A fitted model's guesses for known or invented materials.

Y3Si8Ir6W2 in #161 by ML-r2SCAN meta-GGA -> electron-phonon resistivity at 300 K 132 μΩ cm